Crystal, Symmetry, Case, Functional, Remark, Result
AuCa2P, R-3m, -, ML-HSEsol, -, estimated energy gap 0.99 eV
Ra2Zn7Ga2N8, Pnma, at 300 K, ML-DFT (r2SCAN), -, phonon thermal conductivity of the isotopically pure crystal 2.74 W m-1 K-1
HfGe2 (010)/BaHCl (001) stack, -, -, ML-r2SCAN+rVV10 with HSE06 band edges, this method failed a lab check, electron barrier height 1.08 eV
ErAu2 deposited on 3C-SiC (100), -, -, ML-DFT (r2SCAN), -, interface energy per unit area 1.77 J m⁻²
In0.3125Al0.6875N/In0.125Al0.125Ga0.75N on Al0.1875Ga0.8125N(0001), -, -, ML-HSE06 + spin-orbit coupling, this method failed a lab check, conduction band offset (In0.125Al0.125Ga0.75N relative to In0.3125Al0.6875N) -0.01 eV
BiLa3O7, Cmcm, -, ML-DFT (r2SCAN), -, mean κ_lat at 300 K with no phonon–isotope scattering (r2SCAN phonon BTE) 2.86 W m-1 K-1
IrTe2/1L WS2 junction, -, -, ML-r2SCAN+rVV10 with HSE06 band edges, this method failed a lab check, electron barrier height 1.10 eV
amorphous SiTiTaAlOx (Si:Ti:Ta:Al = 55:28:13:4), -, -, ML-DFT (r2SCAN), a learned potential made the glass, form. energy -2.95 eV per atom
"S-As glass (7 at.% As, balance S)", -, -, ML-r2SCAN+rVV10, a learned potential made the glass, Young modulus 10.6 GPa
Au3In deposited on AlAs (001), -, -, ML-r2SCAN with HSE06 band edges, this method failed a lab check, electron barrier height 1.12 eV
Al2O3 covered by AuCr, -, -, ML-DFT (r2SCAN), a learned potential made the glass, rigid work of separation 1.04 J m⁻²
Fr3Be6V5O20, Pna21, -, ML-DFT (r2SCAN), -, valence-band hole effective mass 18.2 m₀
Lu2Zn2O5 on 4H-SiC, -, -, ML-r2SCAN with hybrid band edges, a learned potential made the glass; this method failed a lab check, conduction band offset (barrier for electrons) -0.90 eV
NaCl (100)/MgS (100) interface, -, -, ML-r2SCAN+rVV10, this method failed a lab check, ideal work of separation 0.38 J m⁻²
Ga4Zr2HfSi4, Immm, -, ML-DFT (r2SCAN), -, formation energy -0.45 eV per atom
"Cu3Au (100)/AlP (110) interface, lattice match 3", -, -, ML-r2SCAN+rVV10, this method failed a lab check, ideal work of separation 2.01 J m⁻²